# Estimates from a network trained on simulations for materials that may not exist (not calculations)

Formula  Space group  Theory  Remark  Highest zone-center phonon [cm-1]
monoclinic SrAl2As4P9  P2/m  ML-DFT (r2SCAN)  without LO-TO splitting  460
monoclinic scandium molybdenum oxide (Sc2MoO6)  C2/c  ML-DFT (r2SCAN)  without LO-TO splitting  879
monoclinic lanthanum vanadium chromium oxide (LaV4CrO10)  Cc  ML-r2SCAN+U+rVV10  without LO-TO splitting  737
orthorhombic cesium rubidium copper arsenide (CsRbCuAs)  Pmn21  ML-DFT (r2SCAN)  without LO-TO splitting  259
monoclinic Na2TiO2S  C2/c  ML-DFT (r2SCAN)  without LO-TO splitting  785
monoclinic calcium magnesium hydride (CaMg12H12)  C2/c  ML-DFT (r2SCAN)  without LO-TO splitting  1254
orthorhombic Mn4V2Si3GeSb2  Pmmm  ML-DFT (r2SCAN)  without LO-TO splitting  390
La3PN2  Pmmn  ML-DFT (r2SCAN)  without LO-TO splitting  485
orthorhombic lithium americium molybdenum oxide (LiAmMoO6)  Pbcn  ML-r2SCANh  without LO-TO splitting  925
orthorhombic Hg-Co-Sn compound HgCoSn2  Cmcm  ML-DFT (r2SCAN)  without LO-TO splitting  224
rhombohedral BiSbOS2  R3m  ML-r2SCAN+rVV10  without LO-TO splitting  440
orthorhombic copper cadmium platinum oxide (CuCdPt2O6)  Cccm  ML-DFT (r2SCAN)  without LO-TO splitting  685
monoclinic sodium hexachlorostannate(IV) (Na2SnCl6)  P21/c  ML-r2SCAN+rVV10  without LO-TO splitting  316
trigonal Ra9Zr8GeO27  P-31m  ML-DFT (r2SCAN)  without LO-TO splitting  766
Ra3HfSn2O9  P-3m1  ML-DFT (r2SCAN)  without LO-TO splitting  746
rhombohedral vanadium silver carbide (V5Ag2C3)  R-3m  ML-DFT (r2SCAN)  without LO-TO splitting  714